the crystalline BeVN2–a-HfO2 interface, interfacial oxygen 4.5 nm⁻² was studied in ML-r²SCAN (remark: a learned potential made the glass; this method failed a lab check), where its metal gate effective work function equals 4.9 eV. Pt3Ru on amorphous HfO2 was studied in ML-r²SCAN (remark: a learned potential made the glass; this method failed a lab check), where its metal gate effective work function equals 5.0 eV.